- Ba4(BO3)2(SO4) (P21/c): ML-DFT (r2SCAN) mean electron mass 0.68 m_e